Machine-learning estimates, not calculations

* tungsten(110) coating on magnesium silicon nitride (100): ML-r2SCAN+rVV10 (remark: this method failed its lab check) work of interfacial separation per unit area 2.58 J m-2
* film of dititanium nitride (210) [P4_2/mnm] on potassium antimonide (10-10) [P6_3/mmc]: ML-r2SCAN+rVV10 (remark: this method failed a lab check: work of separation) interface separation energy 0.98 J m-2
* film of Ir3Si(110) [I4/mcm] on magnesium phosphide (100) [Ia-3]: ML-r2SCAN+rVV10 (remark: this method failed a lab check: work of separation) interface separation energy 2.8 J m-2
* P6/mmm YbSi2(11-20) on I4/m Nb4N5(001): ML-r2SCAN+rVV10 interface separation energy 1.63 J m-2
* film of Pt3Si(11-1) [C2/m] on gold(100) [Fm-3m]: ML-r2SCAN+rVV10 interface separation energy 2.85 J m-2
* film of SmSI(0001) [R-3m] on BaMg2P2(0001) [P-3m1]: ML-r2SCAN+rVV10 interface separation energy 0.42 J m-2
* film of hafnium oxide (100) [P4_2/nmc] on germanium dioxide (10-11) [P3_121]: ML-r2SCAN+rVV10 interface separation energy 2.38 J m-2
* film of Ba3P4(100) [Fdd2] on lithium telluride (110) [Fm-3m]: ML-r2SCAN+rVV10 interface separation energy 0.68 J m-2
* nickel monoaluminide (110) coating on zirconium disilicide (001): ML-r2SCAN+rVV10 (remark: this method has passed no lab check, and failed one on pairs that react) work of interfacial separation per unit area 2.71 J m-2
* ruthenium(0001) coating on C-terminated Ti3AlC(111): ML-r2SCAN+rVV10 (remark: this method has passed no lab check, and failed one on pairs that react) work of interfacial separation per unit area 5.25 J m-2
* copper(001) coating on nickel monosilicide (210): ML-r2SCAN+rVV10 (remark: this method has passed no lab check, and failed one on pairs that react) work of interfacial separation per unit area 3.04 J m-2
* film of palladium(110) [Fm-3m] on aluminum arsenide (110) [F-43m]: ML-r2SCAN+rVV10 (remark: this method failed a lab check: work of separation) interface separation energy 3.15 J m-2